61.9MgO-35.1SiO2-3.1Ta2O5 glass (mol%) by an ML model of a learned potential -> mass density 3.25 g cm⁻³
amorphous Si79Ta21 oxide by an ML model of a learned potential -> mass density 3.22 g cm⁻³
Sb20Ga15Ge5Te60 glass by an ML model of a learned potential -> mass density 5.62 g cm⁻³
Sb20S62Se18 glass by an ML model of a learned potential -> mass density 3.51 g cm⁻³
amorphous Si53Y47 oxide by an ML model of a learned potential -> mass density 3.74 g cm⁻³
amorphous Sb29Al16Se34Te21 by an ML model of a learned potential -> mass density 5.05 g cm⁻³
63.9SiO2-25.2Al2O3-10.9Ta2O5 glass (mol%) by an ML model of a learned potential -> mass density 3.24 g cm⁻³
amorphous Sb16Ge4Si3Se77 by an ML model of a learned potential -> mass density 4.52 g cm⁻³
amorphous As25Si13Se62 by an ML model of a learned potential -> mass density 3.73 g cm⁻³
30.4Al2O3-23.5Ta2O5-20La2O3-26.1SiO2 glass (mol%) by an ML model of a learned potential -> mass density 5.29 g cm⁻³
As19Ge9Si8S64 glass by an ML model of a learned potential -> mass density 2.43 g cm⁻³
87.6TiO2-12.4Ga2O3 glass (mol%) by an ML model of a learned potential -> mass density 4.39 g cm⁻³
70.1SiO2-25.3Ta2O5-4.5Sc2O3 glass (mol%) by an ML model of a learned potential -> mass density 4.18 g cm⁻³
Ge40Te49Se11 glass by an ML model of a learned potential -> mass density 5.19 g cm⁻³
Rh41S59 glass by an ML model of a learned potential -> mass density 4.15 g cm⁻³
Si54Ge7S25Te14 glass by an ML model of a learned potential -> mass density 3.15 g cm⁻³
As33Sb11Se50Ge6 glass by an ML model of a learned potential -> mass density 4.48 g cm⁻³
Si0.49Sr0.32Al0.19O1.402N0.122 glass by an ML model of a learned potential -> mass density 3.23 g cm⁻³
56SiO2-44SrO glass (mol%) by an ML model of a learned potential -> mass density 3.39 g cm⁻³
amorphous Si53Sc25Mg22 oxide by an ML model of a learned potential -> mass density 2.76 g cm⁻³
Sb10Si6Te77S7 glass by an ML model of a learned potential -> mass density 5.46 g cm⁻³
Sb11Ge5Te50Se34 glass by an ML model of a learned potential -> mass density 5.30 g cm⁻³
Si0.78Y0.19Ti0.03O1.582N0.216 glass by an ML model of a learned potential -> mass density 2.90 g cm⁻³
amorphous As42Si7Sb51 by an ML model of a learned potential -> mass density 5.38 g cm⁻³
55.1SiO2-27.5Al2O3-12.3Ta2O5-5.1Y2O3 glass (mol%) by an ML model of a learned potential -> mass density 3.61 g cm⁻³
Ge43Ga8Se39Te10 glass by an ML model of a learned potential -> mass density 4.84 g cm⁻³
Al11Ge10Se79 glass by an ML model of a learned potential -> mass density 3.94 g cm⁻³
Ge39As20S41 glass by an ML model of a learned potential -> mass density 3.73 g cm⁻³
73.4SiO2-20.9Ta2O5-5.7Y2O3 glass (mol%) by an ML model of a learned potential -> mass density 4.10 g cm⁻³
amorphous Sr43Al33As24 oxide by an ML model of a learned potential -> mass density 3.84 g cm⁻³
As8Ge14Si14Se64 glass by an ML model of a learned potential -> mass density 3.61 g cm⁻³
amorphous Si47Y36La17 oxynitride with 33% N by an ML model of a learned potential -> mass density 4.47 g cm⁻³